Within ML-RPBE, the (110) CaY4Sb4Te surface (space group I4/m) is found to have a C adsorption energy (RPBE) of 3.86 eV.
The (11-1) surface of BaZnSiGeP4 (space group P2/m) was studied in an ML model of the study of adsorption in HSE06 (starting from r2SCAN's structures), where its oxygen adsorption energy calculated with the HSE06 hybrid functional equals -0.41 eV.
the (133) CBi2 surface (space group Fmmm) was studied in ML-DFT (r2SCAN), where its adsorption energy E_ads of O at the r2SCAN level equals 0.65 eV.
the (01-11) Hf4Zr4Si14GeSb surface (space group P3) was studied in ML-RPBE, where its RPBE-calculated adsorption energy E_ads for CO equals -1.11 eV.
the (111) Sr2AgAu3Ga4 surface (space group P-4m2) was studied in ML-DFT (r2SCAN), where its adsorption energy E_ads of H at the r2SCAN level equals -0.17 eV.
The (001) surface of Na5Ta2Te2 (space group P4/nmm) was studied in ML-RPBE, where its H adsorption energy (RPBE) equals 0.04 eV.
Within ML-DFT (r2SCAN), the (113) surface of Mg3Pt6HgGa2 (space group P4/mmm) is found to have an adsorption energy E_ads of O at the r2SCAN level of 0.45 eV.
the (130) FeGaB surface (space group Cmmm) was studied in ML-RPBE, where its N adsorption energy (RPBE) equals -0.22 eV.
The (111) surface of BaMg2In3 (space group Cmcm) was studied in ML-DFT (r2SCAN), where its r2SCAN-calculated adsorption energy E_ads for H2O equals -0.78 eV.
Within ML-RPBE, the (112) ScMoSi4 surface (space group Immm) is found to have a S adsorption energy (RPBE) of -1.66 eV.
the (121) V2MoPt8 surface (space group Pmc2_1) was studied in an ML model of the study of adsorption in HSE06+D4 (starting from r2SCAN's structures), where its O adsorption energy (HSE06+D4) equals -1.21 eV.
Within ML-RPBE, the (010) HfZrTa2N6 surface (space group Amm2) is found to have a H adsorption energy (RPBE) of -0.50 eV.
The (212) surface of In7N8 (space group P-1) was studied in ML-RPBE, where its H adsorption energy (RPBE) equals -1.36 eV.
Within ML-BEEF-vdW, on RPBE's structures, the (111) Pt3Ca surface (space group Pm-3m) is found to have a ΔE_OH* (BEEF-vdW) of -0.18 eV.
Within an ML model of the study of adsorption in HSE06+D4 (starting from r2SCAN's structures), the (001) Th4TiN5 surface (space group I4/mmm) is found to have a H adsorption energy (HSE06+D4) of -0.60 eV.
The (10-11) surface of Sc3Ga6B4Mo2C3 (space group R-3m) was studied in ML-RPBE, where its N adsorption energy (RPBE) equals -0.52 eV.
Within an ML model of the study of adsorption in HSE06 (starting from r2SCAN's structures), the (101) surface of Sr8Nb3V3O19 (space group P-1) is found to have an energy of adsorption of CO from the Heyd–Scuseria–Ernzerhof (HSE06) functional of -1.43 eV.
The (121) surface of Ni12B3P (space group Pm) was studied in ML-RPBE, where its RPBE-calculated adsorption energy E_ads for CH3 equals 0.46 eV.
Within ML-RPBE, the (01-12) surface of Pt2AuIn2Te2 (space group P-3m1) is found to have an O adsorption energy (RPBE) of 1.39 eV.
the (01-15) La4AgGa2 surface (space group R-3m) was studied in ML-RPBE, where its O adsorption energy (RPBE) equals -2.80 eV.
Within an ML model of the study of adsorption in HSE06 (starting from r2SCAN's structures), the (0001) surface of In4SnGe3TeS3 (space group R-3m) is found to have an energy of adsorption of CO from the Heyd–Scuseria–Ernzerhof (HSE06) functional of -0.02 eV.
Within ML-RPBE, the (010) Y3CuS2 surface (space group Immm) is found to have a H adsorption energy (RPBE) of -0.47 eV.
Within ML-DFT (r2SCAN), the (001) surface of AlPt (space group P4/nmm) is found to have a r2SCAN-calculated adsorption energy E_ads for NH3 of -0.95 eV.
the (301) Ca6MgGa surface (space group I4/mmm) was studied in ML-RPBE, where its N adsorption energy (RPBE) equals -1.43 eV.
Within ML-DFT (r2SCAN), the (110) Ba2Sc3Ta2Fe2Co3 surface (space group Cmmm) is found to have an adsorption energy E_ads of S at the r2SCAN level of -3.36 eV.
The (100) surface of La6Au3In (space group P21/m) was studied in an ML model of the study of adsorption in HSE06 (starting from r2SCAN+rVV10's structures), where its sulfur adsorption energy calculated with the HSE06 hybrid functional equals -3.46 eV.
the (101) LaYSc2Se4 surface (space group P2/m) was studied in ML-RPBE, where its RPBE-calculated adsorption energy E_ads for CO equals -0.77 eV.
the (100) Ca3BiP4Rh4 surface (space group P2_1/c) was studied in ML-DFT (r2SCAN), where its adsorption energy E_ads of S at the r2SCAN level equals -1.71 eV.
The (013) surface of Mo2CoB2 (space group Immm) was studied in ML-BEEF-vdW, on RPBE's structures, where its H adsorption energy (BEEF-vdW) equals -0.67 eV.
the (0001) Sc2Fe3Al surface (space group R-3m) was studied in ML-RPBE, where its H adsorption energy (RPBE) equals -0.64 eV.
the (0001) SnAlO2 surface (space group R-3m) was studied in ML-RPBE, where its H adsorption energy (RPBE) equals -0.07 eV.
The (11-2) face of MgGa2O4 (magnesium gallate) (space group P2_1) was studied in an ML model of the study of adsorption in HSE06+D4 (starting from r2SCAN's structures), where its F adsorption energy (HSE06+D4) equals 0.78 eV.